Values estimated by a neural network for real and hypothetical materials (not first-principles results)

single-layer MoSe2/RuAl(110); ML-r2SCAN+rVV10 with HSE06 band edges (remark: this method failed a lab check); barrier height ΦBn: 0.82 eV
single-layer PdSe2/Ni(100); ML-r2SCAN+rVV10 with HSE06 band edges (remark: this method failed a lab check); barrier height ΦBn: 1.03 eV